At the ML-r²SCAN+rVV10 level, CuAu(101) on LaPO4(010) (monazite structure) (remark: this method failed a lab check) shows a work of separation of 0.56 J/m2.
At the ML-r²SCAN+rVV10 level, the Ta(110)/MoO2(−101) interface (remark: this method failed a lab check) shows a work of separation of 3.62 J/m2.
According to ML-r²SCAN+rVV10, NiAl(110) on ZrN(110) (rock salt structure) (remark: this method failed a lab check) has a work of separation of 2.90 J/m2.
According to ML-r²SCAN+rVV10, CuPd(110) on MgTiO3(10−14) (ilmenite structure) (remark: this method failed a lab check) has a work of separation of 1.07 J/m2.
At the ML-r²SCAN+rVV10 level, Cd(0001) on Ti-ended TiB2(0001) (aluminium diboride structure) (remark: this method failed a lab check) shows a work of separation of 3.02 J/m2.
At the ML-r²SCAN+rVV10 level, the Sr(111)/Mo-terminated Mo3Si(001) interface (remark: this method failed a lab check) shows a work of separation of 2.03 J/m2.
According to ML-r²SCAN+rVV10, Zn(0001) on RuO2(110) (rutile structure) (remark: this method failed a lab check) has a work of separation of 1.66 J/m2.
According to ML-r²SCAN+rVV10, the TiN(001)/O-terminated PdCoO2(0001) interface (remark: this method failed a lab check) has a work of separation of 2.94 J/m2.
At the ML-r²SCAN+rVV10 level, the Pt3Sn(111)/Ta2O5(111) interface (remark: this method failed a lab check) shows a work of separation of 0.87 J/m2.
According to ML-r²SCAN+rVV10, the W(110)/La2O3(0001) interface (remark: this method failed a lab check) has a work of separation of 1.62 J/m2.
At the ML-r²SCAN+rVV10 level, the Fe(110)/LiF(001) interface (remark: this method failed a lab check) shows a work of separation of 0.40 J/m2.
At the ML-r²SCAN+rVV10 level, Ru(0001) on La2SiO5(100) (X1 oxyorthosilicate structure) (remark: this method failed a lab check) shows a work of separation of 1.17 J/m2.
At the ML-r²SCAN+rVV10 level, the Be(0001)/B-terminated TaB2(0001) interface (remark: this method failed a lab check) shows a work of separation of 2.72 J/m2.
At the ML-r²SCAN+rVV10 level, the Ag(001)/YF3(010) interface (remark: this method failed a lab check) shows a work of separation of 0.38 J/m2.
According to ML-r²SCAN+rVV10, the Mo(110)/Pb-terminated PbTiO3(100) interface (remark: this method failed a lab check) has a work of separation of 1.28 J/m2.
At the ML-r²SCAN+rVV10 level, the W(110)/TaC(110) interface (remark: this method failed a lab check) shows a work of separation of 5.40 J/m2.
According to ML-r²SCAN+rVV10, the Be(0001)/V-terminated V2AlC(0001) interface (remark: this method failed a lab check) has a work of separation of 4.73 J/m2.
According to ML-r²SCAN+rVV10, Pd(001) on KCl(110) (rock salt structure) (remark: this method failed a lab check) has a work of separation of 0.66 J/m2.
At the ML-r²SCAN+rVV10 level, Tl(0001) on B-ended Ta2B(001) (CuAl2 structure) (remark: this method failed a lab check) shows a work of separation of 1.67 J/m2.
According to ML-r²SCAN+rVV10, the Al(111)/MgGa2O4(001) interface (remark: this method failed a lab check) has a work of separation of 0.85 J/m2.
According to ML-r²SCAN+rVV10, the Cd(0001)/La2SiO5(−101) interface (remark: this method failed a lab check) has a work of separation of 0.59 J/m2.
According to ML-r²SCAN+rVV10, Pb(111) on Ta-ended Ta2B(001) (CuAl2 structure) (remark: this method failed a lab check) has a work of separation of 2.56 J/m2.
According to ML-r²SCAN+rVV10, the Pd(001)/Sr-terminated SrSnO3(010) interface (remark: this method failed a lab check) has a work of separation of 1.12 J/m2.
According to ML-r²SCAN+rVV10, Ba(110) on Mg-ended KMgF3(001) (cubic perovskite structure) (remark: this method failed a lab check) has a work of separation of 0.51 J/m2.
At the ML-r²SCAN+rVV10 level, K(110) on NbN(110) (rock salt structure) (remark: this method failed a lab check) shows a work of separation of 1.14 J/m2.
At the ML-r²SCAN+rVV10 level, the Ag(001)/B-terminated Mo2B(001) interface (remark: this method failed a lab check) shows a work of separation of 2.44 J/m2.
At the ML-r²SCAN+rVV10 level, Cu(111) on BaF2(110) (fluorite structure) (remark: this method failed a lab check) shows a work of separation of 0.38 J/m2.
According to ML-r²SCAN+rVV10, the Fe(110)/C54-structured TiSi2(001) interface (remark: this method failed a lab check) has a work of separation of 4.17 J/m2.
According to ML-r²SCAN+rVV10, the Al(001)/B-terminated MoB2(0001) interface (remark: this method failed a lab check) has a work of separation of 2.80 J/m2.
According to ML-r²SCAN+rVV10, the Os(0001)/C-terminated Ti3AlC(001) interface (remark: this method failed a lab check) has a work of separation of 4.67 J/m2.
At the ML-r²SCAN+rVV10 level, W(110) on LaGaO3(120) (orthorhombic perovskite structure) (remark: this method failed a lab check) shows a work of separation of 2.12 J/m2.
At the ML-r²SCAN+rVV10 level, the Au(001)/VN(110) interface (remark: this method failed a lab check) shows a work of separation of 2.23 J/m2.